Surrogate-model predictions

ML-predicted r²SCAN+rVV10 predicts that CdAs2O6 (10-12) [P-31m] on top of InBr (110) [Cmcm] has a work of separation of 0.68 J/m².
ML-predicted r²SCAN+rVV10 predicts that Rh (001) in contact with TeO2 (101) (remark: this method failed a lab check: a work of adhesion's change between two substrates) has a work of separation of 1.26 J/m².
ML-predicted r²SCAN+rVV10 gives GaAs (100) [F-43m] on top of ZnGa2O4 (100) [Fd-3m] a work of separation of 2.24 J/m².
ML-predicted r²SCAN+rVV10 predicts that LiPd (0001) [P-6m2] on top of Mo2C (111) [Pbcn] has a work of separation of 3.24 J/m².
ML-predicted r²SCAN+rVV10 gives Ni3S2 (21-31) [R32] on top of PtGe2 (010) [Pnnm] a work of separation of 1.2 J/m².
ML-predicted r²SCAN+rVV10 gives BaNb7O9 (001) [P4/mmm] on top of CdS (10-10) [P6_3mc] (remark: this method failed a lab check: work of separation) a work of separation of 0.84 J/m².
ML-predicted r²SCAN+rVV10 predicts that NbPd3 (001) [I4/mmm] on top of RbMnF3 (100) [Pm-3m] (remark: this method failed a lab check: work of separation) has a work of separation of 1.61 J/m².
ML-predicted r²SCAN+rVV10 predicts that ZrTe3 (001) [P2_1/m] on top of Co2MnGa (110) [Fm-3m] has a work of separation of 1.76 J/m².
ML-predicted r²SCAN+rVV10 gives Ba (110) in contact with LiGaO2 (100) (remark: this method failed a lab check: a work of adhesion's change between two substrates) a work of separation of 2.27 J/m².
ML-predicted r²SCAN+rVV10 gives Ta2GaC (0001) [P6_3/mmc] on top of CoSn (20-21) [P6/mmm] a work of separation of 4.06 J/m².
ML-predicted r²SCAN+rVV10 gives LaZn (111) [Pm-3m] on top of TaSi2 (0001) [P6_422] a work of separation of 2.69 J/m².
ML-predicted r²SCAN+rVV10 predicts that P63/mmc Zr(0001) on R-3m RbLuO2(0001) (remark: this method failed a lab check: work of separation) has a work of separation of 0.47 J/m².
ML-predicted r²SCAN+rVV10 gives CoAl(110) on HfSi(111) (FeB structure) (remark: this method has passed no lab check, and failed one on pairs that react) a work of separation of 3.17 J/m².
ML-predicted r²SCAN+rVV10 predicts that SrTl (111) [Pm-3m] on top of Ti3O (0001) [P-31c] has a work of separation of 2.42 J/m².
ML-predicted r²SCAN+rVV10 gives MnBi (10-10) [P6_3/mmc] on top of Pt2B (0001) [P6_3/mmc] a work of separation of 2.37 J/m².
ML-predicted r²SCAN+rVV10 predicts that ErMg (100) [Pm-3m] on top of FeCo (110) [Pm-3m] has a work of separation of 3.18 J/m².